Estimated by a model fitted to DFT

ML-estimated r2SCAN+rVV10 run on LaOF (001)/Cu2HgSiTe4 (001) interface finished: work of separation (WoS) = 0.48 J/m²
ML-estimated r2SCAN+rVV10 run on monoclinic HfZrO4 (001) [ferroelectric hafnia (100)]/SrO2 (001) interface finished: work of separation (WoS) = 1.12 J/m²
ML-estimated r2SCAN+rVV10 run on NbSe2 (0001)/KCuO2 (110) interface (remark: this method failed a lab check: work of separation) finished: work of separation (WoS) = 0.29 J/m²
ML-estimated r2SCAN+rVV10 run on Fm-3m PmPo(100) on I4/m Nb4N5(001) finished: work of separation (WoS) = 1.47 J/m²
ML-estimated r2SCAN+rVV10 run on MoC (10-10)/LaRh (111) interface finished: work of separation (WoS) = 3.43 J/m²
ML-estimated r2SCAN+rVV10 run on NiSb (10-11)/VB (010) interface finished: work of separation (WoS) = 3.96 J/m²
ML-estimated r2SCAN+rVV10 run on AlGaAs2 (100) [zincblende (110)]/trigonal Si3N4 (10-10) interface finished: work of separation (WoS) = 1.81 J/m²
ML-estimated r2SCAN+rVV10 run on Pm-3m BaSnO3(100) on R-3m LiRhO2(10-14) finished: work of separation (WoS) = 2.78 J/m²
ML-estimated r2SCAN+rVV10 run on Pm-3m SmRh(110) on I4/mmm In(001) finished: work of separation (WoS) = 1.92 J/m²
ML-estimated r2SCAN+rVV10 run on Pm-3n Nb3Sn(110) on P21/c Pd7Se2(001) finished: work of separation (WoS) = 4.58 J/m²
ML-estimated r2SCAN+rVV10 run on Pt(111) on TiSi2(111) (C49 structure) (remark: this method has passed no lab check, and failed one on pairs that react) finished: interfacial cleavage energy = 4.24 J/m²
ML-estimated r2SCAN+rVV10 run on P63/mmc Ti2GaC(0001) on Immm Ti3B4(001) finished: work of separation (WoS) = 3.22 J/m²